Formula & Space group & Theory & Direction-averaged coefficient of linear thermal expansion (CLTE) at 300 K [ppm/K] \\
\hline
monoclinic Ba1 Gd2 Mn3 Mo3 O18 & Cc & ML-r2SCAN+U & 8.0 \\